ML-r²SCAN gives O$_{2}$PtS$_{2}$Sr$_{2}$(01-15) (#166) (from the bulk band edges) an ionization energy of 4.87 eV.
ML-r²SCAN+rVV10 with HSE06 band edges predicts that the R-3m RbTbSe$_{2}$(10-11)/Pnma YAlO$_{3}$(100) heterointerface (remark: 4f levels left out) has a valence offset (film less substrate) of 2.69 eV.
ML-HSE06+SOC gives Ga$_{0.375}$Al$_{0.625}$As/GaSb$_{0.25}$As$_{0.75}$, pseudomorphic on AlAs(110) (remark: this method failed a lab check) a hole barrier from the first layer into the second of -0.77 eV.
ML-r²SCAN predicts that FeInK$_{3}$O$_{6}$Rb$_{3}$(11-3) (#12) (from the bulk band edges) has an ionization energy of 2.69 eV.
ML-r²SCAN+rVV10 gives P6$_{3}$mc AlN(11-20) grown on C2/c Y$_{2}$MoO$_{6}$(100) (remark: this method failed a lab check) a work of separation of 1.69 J/m².
ML-r²SCANh gives the neutral S vacancy in Cd$_{2}$GeS$_{4}$ (#82) (in the sulfur-rich limit) a formation energy of 2.13 eV.
ML-r²SCAN+rVV10 with HSE06 band edges predicts that the Pt$_{3}$Sn(111)/SrHfO$_{3}$(001) interface has an electron barrier of 2.73 eV.
ML-r²SCAN predicts that glassy 75.4Al$_{2}$O$_{3}$–24.6MgO (mol%) (remark: a learned potential made the glass) has an estimated gap with tail states of 3.96 eV.
an ML model of a dielectric-dependent hybrid+SOC predicts that PbTiO$_{3}$/KNb$_{0.5}$Ta$_{0.5}$O$_{3}$, pseudomorphic on KTaO$_{3}$(001) (remark: this method failed a lab check) has an electron barrier from the first layer into the second of -0.17 eV.
ML-r²SCAN+rVV10 predicts that CrTe$_{4}$Zr (#1) has an estimated band gap of 0.00 eV.
ML-r²SCAN gives crystalline NiN on amorphous HfSiO4 (remark: a learned potential made the glass) a unrelaxed work of separation of 0.89 J/m².
ML-r²SCAN with HSE06 band edges gives K on Ba's site in Ba(AsF6)F (P-1) (in the growth that favours it most) (remark: further charges may be stable) a formation energy with Fermi level in mid gap of -0.14 eV.
ML-r²SCAN+rVV10 with HSE06 band edges gives the R-3m RbLuS$_{2}$(0001)/P6$_{3}$/mmc WSe$_{2}$(0001) heterointerface a valence offset (film less substrate) of 0.86 eV.
ML-r²SCAN+rVV10 with HSE06 band edges predicts that the Al$_{3}$Sc(111)/α-cristobalite-type SiO$_{2}$(111) interface has an electron barrier of 4.03 eV.
ML-r²SCANh gives Cd$_{4}$Ge$_{7}$PbS$_{16}$Zn$_{4}$ (#82) a formation energy of -0.56 eV per atom.
ML-r²SCAN predicts that glassy 70.2ZrO$_{2}$–25.1ZnO–4.7Nb$_{2}$O$_{5}$ (mol%) (remark: a learned potential made the glass) has a static dielectric constant of 22.8.